formula; functional; remark; result
ML WSSe (Se side down) contacted by TiTe2; ML-r2SCAN+rVV10 with HSE06 band edges; this method failed a lab check; electron barrier 1.6 eV
amorphous Hf35Zn33Si21La11 oxynitride with 29% N; ML-r2SCAN; a learned potential made the glass; static dielectric constant 17